* orthorhombic Li₃LaAs₂ [Pbcn, No. 60], vacant As site (Va_{As}): ML-hybrid DFT (HSE06) (remark: further charges may be stable) (0/1−) thermodynamic transition level above the valence band edge 1.26 eV
* amorphous Bi63N33Pb4 at 2.589 g/cm³: ML-r2SCAN+rVV10 (remark: a learned potential made the glass) tensile modulus 59 GPa
* Rb3PaPo2S2 [P21/c]: ML-r2SCAN+rVV10 effective mass of electrons 10.5 m_e
* TiReGeSi3 [P4mm], (102) surface: ML-DFT (r2SCAN) E_surf 1.89 J m⁻²
* cubic InGa₃As₄ [P4̄3m, No. 215], Si at the Ga position (Si_{Ga}), growth conditions most conducive to defect formation: ML-r2SCAN+rVV10 with HSE06 band edges (remark: further charges may be stable) defect formation energy at mid-gap 0.19 eV
* orthorhombic MnGeBO₅ [Pnma, No. 62]: ML-r2SCAN+U+rVV10 estimated VBM–CBM gap 1.93 eV
* Zn2InGa [P21/m]: ML-r2SCAN+rVV10 K0 64 GPa
* trigonal Y₂Ir₅B₂ [P312, No. 149]: ML-DFT (r2SCAN) ΔHf -0.78 eV per atom